Estimates for ideal, clean interfaces

compound	method	work per unit area to separate the interface into two free surfaces [J/m^2]
PrMg2(111) [Fd-3m] on Ti8C5(0001) [R-3m]	ML-r2SCAN+rVV10	2.92